Eu2GeB2O8 in Pbcn by ML-HSE06 → predicted VBM–CBM gap 3.03 eV